Estimates, from a fitted model

For each compound: ML-estimated c-axis lattice constant [angstroms]; ML-estimated thermal conductivity [W/mK]; ML-estimated formation enthalpy [eV/atom]; ML-estimated bulk modulus [GPa]
P-62m Ga3CoGd3Ge2: 4.516 6.9 -0.76 87
P63mc CsAsGe: 11.27 1.23 -0.41 28.7
P4/nmm CoBiPO: 11.70 10.4 -0.80 85
P4/mmm Ti2.25Ni0.75Cu: 8.53 10.2 -0.20 134
P-62c Al2Ag2Bi2O3Cl8: 12.68 0.53 -1.49 25.5
P63/m CoI3: 9.10 1.08 -0.27 13.3
P63/mmc NbCeGe3: 6.37 2.76 -0.69 105
R-3 BiSr2SbO6: 14.54 1.62 -2.28 131
P42/mnm Ag5CsS3: 4.806 0.231 -0.39 40.3
R-3m Mn17La2: 7.53 3.38 -0.04 89
P-31c FeGdZr6CsBr18: 14.24 1.01 -1.64 21.1
P4/nmm BiOBr0.4I0.6: 8.92 0.89 -1.09 40.7
P-62m Tm6P2Co: 5.16 2.14 -0.86 77
P63/mmc FeCr2As: 5.99 6.9 -0.20 129
P-6 Co12Mg2Si7: 5.05 15.2 -0.44 182
P63/mmc Fe3Co2Pd: 5.38 73 -0.10 167
I4/mmm LaNi2Sb1.05Ge0.95: 10.56 16.7 -0.73 102
P-62m Bi2RuPt6: 5.98 4.21 -0.10 204
R-3 Be4Tl6C6O19: 9.56 1.38 -1.68 32.7
R-3m K2ZrCo2O6: 14.76 4.05 -2.13 99
P-3m1 Al3Co0.91Cu1.09: 6.80 46.6 -0.36 120
P4/mmm BaPrFeCd0.5Cu0.5O5.15: 13.20 2.67 -2.48 121
P4/nmm PrMnGeH: 6.96 3.00 -0.65 83
I41/amd Gd0.8Y0.2VO4: 6.25 7.3 -3.16 124
P6322 Co0.969Er3Se4.8S1.2: 8.49 1.35 -1.69 67
R-3m CrO2Cl2: 10.13 1.76 -1.21 11.4
P63 Ce3Fe0.1Ga1.52In0.08S7: 7.74 1.32 -1.92 64
R-3c GeMoP3O11: 15.78 4.16 -2.24 54
R-3 H2SiI6O18: 9.40 1.16 -0.64 29.9